# Neural-network predictions for known or invented materials

ML-r2SCAN run on tetragonal MgThSb2 (P4/nmm, tetragonal), (001) slab finished: work function = 4.31 eV